Machine-learning estimates, not calculations

surrogate HSE06 gives mobile interstitial Sr in charge state +2 in MgO (rock-salt) a migration barrier of 1.88 eV.
estimated r2SCAN predicts that mobile interstitial Ge, q = +4 in YF3 (orthorhombic) has a migration barrier of 2.05 eV.
ML-predicted HSE06 gives Fe migration by the vacancy mechanism in GaAs [F-43m] (zinc-blende, on Ga's site, paired with a vacancy of Ga, charge -3) a migration enthalpy of 2.01 eV.
surrogate r2SCAN gives Pt(i) in the 0 charge state in CaF2 (fluorite-type) a migration enthalpy of 1.08 eV.
estimated r2SCAN predicts that Ge_C with a neighbouring V_C in rock-salt TaC has a migration barrier of 4.23 eV.
estimated r2SCAN predicts that the -2 state of Ge_int in ZnS [F-43m] (zinc-blende) has an activation energy for migration of 0.95 eV.
ML-predicted r2SCAN gives Ru migration by the interstitial mechanism in BeO [P63mc] (wurtzite, charge +2) a migration barrier of 2.09 eV.
ML-HSE06 gives Mg_int [0] in α-Al2O3 a migration barrier of 1.92 eV.